formula & symmetry & system & theory & remark & result \\
\hline
Rh(001) on corundum-type Ga$_{2}$O$_{3}$(0001) & - & - & ML-r2SCAN+rVV10 & this method failed a lab check & work of interfacial separation per unit area 1.68 J/m^2 \\
LiInAgIrS$_{4}$ & No. 15 & at 300 K & ML-DFT-r2SCAN & - & lattice thermal conductivity without isotope scattering 2.38 W/(m K) \\